RaBe3O4 in P-62c, hexagonal by ML-r²SCAN shifted to the HSE06 gap => estimated absorption onset relative to the band gap 0.65 eV